Compound & Space group & Theory & Result \\
\hline
Ga2(CN2)3 & R-3c, no. 167 & ML-HSE06 & high-frequency relative permittivity 3.97 \\
LaTeI & Pmmn, no. 59 & ML-HSE06 & high-frequency relative permittivity 5.21 \\
Sr3Zr2O7 & Fmm2, no. 42 & ML-r²SCAN & high-frequency relative permittivity 3.95 \\
Cs3TlSe3 & C2/m & ML-r2SCAN and r2SCAN+rVV10 & high-frequency relative permittivity 4.11 \\
C26H16N4O4 & P-1 & ML-r²SCAN & optical dielectric constant calculated with r2SCAN 3.35 \\
RaU(PO4)2 & C2/c, no. 15 & ML-HSE06 & high-frequency relative permittivity 3.01 \\
In2Ga3Fe5Se5S5 & P-1 & ML-r²SCAN & high-frequency relative permittivity 9.5 \\
Ba3GeO4 & Pmn21 & ML-r²SCAN & optical dielectric constant calculated with r2SCAN 4.10 \\
Ca7CuTi2O12 & C2, no. 5 & ML-r2SCAN and HSE06 & high-frequency relative permittivity 3.82 \\
ordered Cs1.5K1.5P6N11 & P1, no. 1 & ML-r²SCAN & optical dielectric constant calculated with r2SCAN 3.64 \\
Ca2AgCuF8 & P-1, no. 2 & ML-r²SCAN & high-frequency relative permittivity 2.65 \\
C14H8Li2O4 & P-3, no. 147 & ML-HSE06 & high-frequency relative permittivity 2.97 \\
AgPdHgZnBr6 & I-42m, no. 121 & ML-r²SCAN & optical dielectric constant calculated with r2SCAN 5.64 \\
Li6H14C9NO2F & I-42d, no. 122 & ML-HSE06 & high-frequency relative permittivity 2.35 \\
LiPaPN & P4/nmm, no. 129 & ML-HSE06 & high-frequency relative permittivity 14.6 \\
Ba2SrCu2GeS7 & I222, no. 23 & ML-r²SCAN & high-frequency relative permittivity 6.00 \\